Estimated by a model fitted to DFT

compound  method  remark  interfacial work of separation [J m-2]
Fe(110)/orthorhombic perovskite-type LaGaO$_3$(120) interface  ML-estimated r2SCAN+rVV10  this method failed a lab check: a work of adhesion's change between two substrates  1.65
Ti$_2$GaN(0001)/CuTe(001)  ML-estimated r2SCAN+rVV10  -  2.23
Pm-3n V3Sn(110) on Im-3m Na(110)  ML-estimated r2SCAN+rVV10  -  1.22
cubic NbN(100)/GdScO$_3$(001)  ML-estimated r2SCAN+rVV10  this method failed a lab check: work of separation  2.23
β-W(111)/SrF$_2$(111)  ML-estimated r2SCAN+rVV10  this method failed a lab check: work of separation  1.47
RuAl(111)/Au(111)  ML-estimated r2SCAN+rVV10  -  3.31
Ta(110)/wurtzite-type AlN(10$\bar{1}$0) interface  ML-estimated r2SCAN+rVV10  this method failed its lab check  3.19
V(110) on TaB(101) (CrB structure)  ML-estimated r2SCAN+rVV10  this method has passed no lab check, and failed one on pairs that react  4.74